Estimated by a model fitted to DFT

- titanium monoboride (001)/iron (100) interface: ML-r2SCAN+rVV10 work of separation 4.8 J/m^2
- Nb3S4 (11-20)/zirconium diselenide (0001) interface: ML-r2SCAN+rVV10 (remark: this method failed a lab check: work of separation) work of separation 0.3 J/m^2
- La4Ti3O12 (0001)/disilicon dinitride oxide (100) interface: ML-r2SCAN+rVV10 work of separation 1.1 J/m^2
- Pnma NiSi(001) on P-6m2 ZrTe(11-20): ML-r2SCAN+rVV10 work of separation 1.9 J/m^2
- silver (111)–B-ended rhenium diboride (0001) interface: ML-r2SCAN+rVV10 (remark: this method has passed no lab check, and failed one on pairs that react) work of separation 1.7 J/m^2
- monoclinic bismuth vanadate (11-1)/tin diselenide (0001) interface: ML-r2SCAN+rVV10 work of separation 0.3 J/m^2
- magnesium iodide (0001)/tetragonal zirconia (001) interface: ML-r2SCAN+rVV10 work of separation 0.3 J/m^2
- P63/mmc Zr(0001) on I-42d AgAlSe2(103): ML-r2SCAN+rVV10 (remark: this method failed a lab check: work of separation) work of separation 2.5 J/m^2
- iron (100)/yttrium dihydride (110) interface: ML-r2SCAN+rVV10 work of separation 2.2 J/m^2
- P3121 B2O3(01-11) on Pm-3m SrZrO3(110): ML-r2SCAN+rVV10 work of separation 1.2 J/m^2
- Immm Na2PtO2(011) on R-3m CdCN2(01-12): ML-r2SCAN+rVV10 work of separation 0.7 J/m^2
- PdCoO2 (0001)/manganese phosphorus trisulfide (001) interface: ML-r2SCAN+rVV10 (remark: this method failed a lab check: work of separation) work of separation 2.2 J/m^2
- RuIn3 (001)/lead selenide (100) interface: ML-r2SCAN+rVV10 work of separation 0.7 J/m^2
- lanthanum tristannide (110)/silver indium selenide (110) interface: ML-r2SCAN+rVV10 (remark: this method failed a lab check: work of separation) work of separation 1 J/m^2
- MgAg (110)/hexagonal boron nitride (0001) interface: ML-r2SCAN+rVV10 (remark: this method failed a lab check: work of separation) work of separation 0.3 J/m^2
- rhenium (0001)–ditungsten boride (101) interface: ML-r2SCAN+rVV10 (remark: this method has passed no lab check, and failed one on pairs that react) work of separation 5.5 J/m^2
- P-62m TaN(10-10) on R-3 ZnTiO3(0001): ML-r2SCAN+rVV10 (remark: this method failed a lab check: work of separation) work of separation 2.8 J/m^2
- P63/mmc BaAgP(10-10) on F-43m GaN(100): ML-r2SCAN+rVV10 work of separation 2.3 J/m^2
- PtSb (10-11)/platinum(II) sulfide (100) interface: ML-r2SCAN+rVV10 (remark: this method failed a lab check: work of separation) work of separation 1.9 J/m^2
- hafnium disulfide (0001)/lithium nitride (10-10) interface: ML-r2SCAN+rVV10 work of separation 0.6 J/m^2
- Hf3Si2 (111)/Zr5Te4 (110) interface: ML-r2SCAN+rVV10 work of separation 2 J/m^2
- TiAl(101) on Y2SiO5(−111) (X2 oxyorthosilicate structure): ML-r2SCAN+rVV10 (remark: this method failed a lab check: a work of adhesion's change between two substrates) work of separation 1.5 J/m^2
- Zr3Al3C5 (0001)/yttrium dihydride (111) interface: ML-r2SCAN+rVV10 work of separation 1.7 J/m^2
- Cmcm InI(111) on I4mm BaSrTi2O6(100) [perovskite (110)]: ML-r2SCAN+rVV10 work of separation 0.6 J/m^2
- ScNi2 (100)/CZTS (100) interface: ML-r2SCAN+rVV10 (remark: this method failed a lab check: work of separation) work of separation 3.3 J/m^2
- P42/nmc Nb4O5(101) on P63/mmc Ti2AlC(0001): ML-r2SCAN+rVV10 work of separation 3.4 J/m^2
- iron palladium (001)/platinum (100) interface: ML-r2SCAN+rVV10 work of separation 5.7 J/m^2
- P63mc CdS(0001)B on R-3m Bi2Te2Se(0001): ML-r2SCAN+rVV10 work of separation 0.3 J/m^2
- Fm-3m ScSb(100) on Fd-3m ScNi2(100): ML-r2SCAN+rVV10 work of separation 2.2 J/m^2
- ErMg (100)/MnIr (112) interface: ML-r2SCAN+rVV10 work of separation 3.5 J/m^2
- cadmium telluride (111)B/BaMg2As2 (0001) interface: ML-r2SCAN+rVV10 work of separation 0.8 J/m^2
- P-3m1 SiTe2(01-11) on Pnma PtGe(001): ML-r2SCAN+rVV10 work of separation 1.1 J/m^2